Values estimated by a neural network for known or invented materials.

Bi₂Pb₂S₅ [No. 64], interstitial H by ML-DD-RSH-CAM (remark: further charges may be stable) => ε(0/+) − Ev 1.3 eV
CeSc₂SC [No. 123] by ML-r2SCAN meta-GGA => plasma frequency 2.8 eV
CoAl/4H-SiC(0001) stack by ML-r2SCAN with HSE06 band edges (remark: this method failed a lab check) => Schottky barrier height for electrons 1.4 eV
Ta₀.₆₈Nb₀.₃₂O₁.₀₇₃N₀.₉₅₁ glass by ML-r2SCAN+rVV10 (remark: a learned potential made the glass) => formation energy relative to the pure elements -2.2 eV/atom
YPd6Ga [Fm-3m] by ML-DFT-LDA => formation energy from the elements -0.6 eV/atom
scandium sesquiselenide [No. 62], Sc–Se antisite pair, charge: 0 by ML-r2SCAN+rVV10 => formation energy of a pair of neighbouring anti-site defects 6.7 eV
double-layer SrCl₂O₄ by ML-r2SCAN+rVV10 (remark: this method failed a lab check) => separation energy per unit area 0.32 J/m²
Sr8V3AsO18 [Pbcm] by ML-DD-r2SCANH with spin-orbit coupling => predicted bandgap 6.1 eV
Sc25La6FeC32 [P-1] by ML-DFT (PBEsol) => B0 129 GPa
BiScO₃/Sr₀.₅Pb₀.₅SnO₃ heterostructure, coherently strained to (001)-oriented KNbO₃ by an ML model of a dielectric-dependent hybrid+SOC (remark: this method failed a lab check) => valence band lineup (BiScO₃ measured from Sr₀.₅Pb₀.₅SnO₃) 0.3 eV
V3OF5 [C2/m] by ML-r2SCAN+U => conduction-band effective mass 6 m0
MgCoAlO4 [P21] by ML-r2SCAN+U => predicted bandgap 2.6 eV
BaCa2S3 [Immm], at 300 K by ML-r2SCAN meta-GGA => lattice thermal conductivity κl in the absence of isotopic disorder 5 W m⁻¹ K⁻¹
Ca₅TiSn₄(BO₃)₁₀ [No. 2] by ML-HSE06 hybrid DFT => predicted bandgap 4.9 eV
TiV₁₅O₂₄ [No. 1] by ML-r2SCAN+U => conduction-band effective mass 13 m0
56SiO₂-44ZrO₂ glass (mol%) by ML-r2SCAN with HSE06's shift (remark: a learned potential made the glass; this method failed a lab check) => predicted Tauc gap 5.7 eV
Ni(001) on InTaO4(010) (wolframite structure) by ML-r2SCAN+rVV10 with HSE06 band edges => Schottky barrier height for electrons 1.8 eV
Dy₂NiB₈O₁₆ [No. 14], Ni–Dy antisite pair, charge: 0 by ML-r2SCAN meta-GGA => formation energy of a pair of neighbouring anti-site defects 2.8 eV
a-Al₂O₃ with a Ba₃Ni overlayer, interfacial oxygen 7 nm⁻² by ML-r2SCAN meta-GGA (remark: a learned potential made the glass; this method failed a lab check) => WF_eff 3.2 eV
ML GeS/Al(111) by ML-r2SCAN+rVV10 with HSE06 band edges (remark: this method failed a lab check) => Schottky barrier height for electrons 0.9 eV
Be₃AlFeCo₅ [No. 14] by ML-r2SCAN meta-GGA => predicted bandgap 0.0 eV
cadmium selenogallate [No. 121], (001) slab by ML-r2SCAN+rVV10 => ionisation energy 5.6 eV
Ga7Sn [Fm-3m] by ML-r2SCAN+rVV10 => formation energy from the elements 0.2 eV/atom
Ca4Hf12SnN20 [P-4] by ML-r2SCAN+rVV10, quasi-harmonic to first order => r²SCAN orientation-averaged coefficient of linear thermal expansion at 300 K 7 ×10⁻⁶ K⁻¹